Compound	Space group	Method	Work function [eV]
Hf2Zr2CuPd(100) slab	Cmmm, orthorhombic	ML-r2SCAN	3.9